Values estimated by a neural network for real and hypothetical materials

## amorphous Ag13Sb12Te75
ML-r2SCAN+rVV10 results
remark: a learned potential made the glass
density: 6.29 g/cm³